formula  space group  system  theory  remark  result
orthorhombic NbTa2B4  Immm, #71  -  ML-r2SCAN meta-GGA  -  G-modulus 225 GPa
monoclinic HgPdF4  P2_1/c, #14  -  ML-r2SCAN meta-GGA  -  G-modulus 14.9 GPa
Sc2O3  R-3c  (01-12) surface  ML-r2SCAN meta-GGA  -  ionization potential (IP) 5.67 eV
MgCl2  R-3m  -  ML-r2SCAN+rVV10  -  conduction-band effective mass 0.43 m₀
a-Ga36Si27Ti37  -  -  ML-r2SCAN+rVV10  a learned potential made the glass  formation energy per atom (E_form) -0.36 eV atom⁻¹
monoclinic As3AuO6  P2/m, #10  (001) surface plane, from the bulk band edges  ML-HSE06 hybrid DFT  -  ionization potential (IP) 6.42 eV
Al(111) bonded to diamond-type C(001)  -  -  ML-r2SCAN+rVV10 with HSE06 band edges  -  electron Schottky barrier 4.37 eV
hexagonal SrAl2Zn3  P6/mmm, #191  -  ML-PBEsol with spin–orbit coupling  -  room-temperature resistivity 16.5 μΩ·cm
triclinic Sc2TiSnO6  P-1, #2  Ti-on-Sn antisite  ML-r2SCAN with HSE06 band edges  further charges may be stable  acceptor ionization energy (0/-1) 2.54 eV
K(110) bonded to Sb2O3(100)  -  -  ML-r2SCAN+rVV10 with HSE06 band edges  -  electron Schottky barrier 0.09 eV
hexagonal ScHf2B6  P6/mmm, #191  -  ML-r2SCAN meta-GGA  -  G-modulus 242 GPa
monoclinic Fe2BCrO6  P2, #3  -  ML-r2SCAN+U  -  heat of formation -2.09 eV atom⁻¹
non-crystalline Ge31Se31Si26Te12  -  -  ML-r2SCAN+D3  a learned potential made the glass  formation energy per atom (ΔEf) -0.06 eV atom⁻¹
Tl2Ta3Cl9  C2/m  -  ML-HSE06 hybrid DFT  -  predicted bandgap 1.71 eV
Pnma YAlO3(001) on P2/c ScTaO4(110), fit 2  -  -  ML-r2SCAN+rVV10 with HSE06 band edges  -  VBM of YAlO3 relative to ScTaO4 0.23 eV
monoclinic Sr6Se5  C2/m, #12  -  ML-r2SCAN+rVV10  -  bulk modulus B 38.6 GPa
cubic Er2MgTe4  Fd-3m, #227  -  ML-HSE06 hybrid DFT  4f levels left out  predicted bandgap 1.35 eV
Al0.625Ga0.375As/AlAs0.3125P0.6875 on GaAs(001)  -  -  ML-HSE06 with spin–orbit coupling  this method failed a lab check  VBM of Al0.625Ga0.375As relative to AlAs0.3125P0.6875 0.45 eV
monoclinic Y2NiHfO6  Pm, #6  -  ML-HSE06 hybrid DFT  -  predicted bandgap 4.69 eV
orthorhombic NaSbTiSe3  Pnma, #62  Ti monovacancy, in the growth limit that most favours this defect  ML-r2SCAN with HSE06 band edges  further charges may be stable  formation energy for EF in the middle of the band gap 0.92 eV
rhombohedral Br3Se3F3  R-3, #148  (01-12) surface plane  ML-r2SCAN+rVV10  -  ionization potential (IP) 6.55 eV
non-crystalline Sn0.44In0.37Ga0.19O1.72  -  -  ML-r2SCAN+rVV10  a learned potential made the glass  density ρ 6.51 g/cm3
monoclinic Ba2Ti4O9F2  C2/m, #12  Tb substitutional on Ti  ML-HSE06 hybrid DFT  further charges may be stable; 4f levels left out  acceptor ionization energy (0/-1) 0.87 eV
trigonal Ba3Si6O12Co2  P-3, #147  -  ML-HSE06 hybrid DFT  -  predicted bandgap 3.52 eV